Estimated by a model fitted to DFT

- AuSn(10-10) covered by niobium monoboride (001): surrogate r²SCAN+rVV10 W_sep 2.51 J m-2
- Fd-3m ZrMo2(110) on Pnma Ca3SiO(001): surrogate r²SCAN+rVV10 (remark: this method failed a lab check: work of separation) W_sep 1.72 J m-2
- praseodymium oxysulfide (0001) covered by titanium aluminide (110): surrogate r²SCAN+rVV10 (remark: this method failed a lab check: work of separation) W_sep 1.33 J m-2
- Zr₃Te(110) covered by dirhodium phosphide (100): surrogate r²SCAN+rVV10 W_sep 5.53 J m-2
- nickel carbide (10-14) covered by HoTl(110): surrogate r²SCAN+rVV10 W_sep 3.46 J m-2
- Cu₂CdSnTe₄(001) covered by magnesium germanide (110): surrogate r²SCAN+rVV10 W_sep 0.8 J m-2
- holmium(0001) covered by titanium disilicide (001) (Fddd): surrogate r²SCAN+rVV10 W_sep 3.07 J m-2
- bcc tungsten(110) covered by titanium diantimonide (112): surrogate r²SCAN+rVV10 W_sep 3.35 J m-2